Compound & Space group & System & Functional & Remark & Result \\
\hline
RuGa₂(010) (Fddd) deposited on Ba₃V₂O₈(01-12) (R-3m) & - & - & ML-r²SCAN+rVV10 & this method failed a lab check & ideal work of separation 0.82 J m-2 \\
rhombohedral HgAl₄P₄S & R3m & (0001) slab, from the bulk band edges & ML-r²SCAN+rVV10 & - & ionisation energy 5.26 eV \\
amorphous In57Ge30Mg13 oxide & - & - & ML-r²SCAN+rVV10 & a learned potential made the glass & formation energy per atom -1.90 eV atom⁻¹ \\
Rb2WOCl5 & I4mm & - & ML-DFT-HSE06 & - & estimated bandgap energy 2.75 eV \\
CaO₂H₂(0001) (P-3m1) deposited on BeSe(100) (F-43m) & - & - & ML-r²SCAN+rVV10 & this method failed a lab check & ideal work of separation 0.95 J m-2 \\
amorphous SiO2/HfO2 with an oxide layer of Cr, at 3.6×10¹⁴ cations/cm² & - & - & ML-DFT-r2SCAN & a learned potential made the glass; this method failed a lab check; the HfO2 is largely crystalline & ΔVt -0.330 V \\
InGaP (In content 50%)/GaAsSb (Sb content 18.75%), (001) orientation, at the in-plane lattice constant of In₀.₈₁₂₅Ga₀.₁₈₇₅As & - & - & ML-HSE06+SOC & this method failed a lab check & valence-band edge of In₀.₅Ga₀.₅P above that of GaAs₀.₈₁₂₅Sb₀.₁₈₇₅ -0.48 eV \\
monoclinic MnSc₂Hf₂N₅ & C2/m & - & ML-DFT-r2SCAN & - & ΔHf -1.78 eV atom⁻¹ \\
Co(0001)/C49-structured HfSi₂(101) interface & - & - & ML-r²SCAN+rVV10 & this method failed a lab check & ideal work of separation 3.70 J m-2 \\
monoclinic ZrSnF₆ & P2/c & Nb incorporated on the Zr sublattice & ML-DFT-HSE06 & further charges may be stable & (1+/0) CTL above the VBM 2.40 eV \\
orthorhombic Li₂Zn₃S₄ & Ibam & (011) slab, from the bulk band edges & ML-DFT-r2SCAN & - & ionisation energy 6.04 eV \\
monoclinic Er₃Ti₄NbS₄ & C2 & - & ML-DFT-PBEsol & - & G-modulus 63 GPa \\
amorphous Fe59B28P13 & - & - & ML-DFT-r2SCAN & a learned potential made the glass; the modulus is about 15% above a fully relaxed glass's & Young's modulus (Y) 192 GPa \\
film of AlAs(110) (F-43m) on 4H SiC(10-10) & - & - & ML-r²SCAN+rVV10 with HSE06 band edges & - & valence-band edge of AlAs above that of SiC 0.45 eV \\
amorphous S₆₅Ge₂₂Sb₁₃ & - & - & ML-r²SCAN+D3 & a learned potential made the glass & formation energy per atom -0.26 eV atom⁻¹ \\
FeAlSrS4 & Imma & - & ML-r²SCAN and PBEsol+U & - & static dielectric constant 15.6 \\
Ba2VCrF8 & Pmn21 & - & ML-r²SCAN+U & without LO-TO splitting & top zone-centre optical mode 551 cm⁻¹ \\
orthorhombic La₅Hg₃Te₄Se₃ & Immm & - & ML-r²SCAN+rVV10 & - & estimated bandgap energy 0.00 eV \\
monoclinic LiTb(NO₃)Cl₃ & P2₁/c & - & ML-DFT-HSE06 & 4f levels left out & estimated bandgap energy 4.71 eV \\
rhombohedral Ba₂NiIrFe₆ & R-3m & - & ML-DFT-r2SCAN & - & incompressibility 78 GPa \\
Cu(001)/scheelite-structured CaWO₄(001) interface & - & - & ML-r²SCAN+rVV10 & this method failed a lab check & ideal work of separation 0.61 J m-2 \\
amorphous S66Zn34 oxide & - & - & ML-DFT-r2SCAN & a learned potential made the glass & static dielectric constant ε0 6.62 \\
a-HfSiO₄ with a Cd₃Fe overlayer, with 2 O/nm² at the interface & - & - & ML-DFT-r2SCAN & a learned potential made the glass & ideal work of separation with unrelaxed surfaces 1.07 J m-2 \\
orthorhombic CuAs₂TaTe₄ & I222 & - & ML-HSE06 with spin-orbit coupling & - & estimated bandgap energy 0.10 eV \\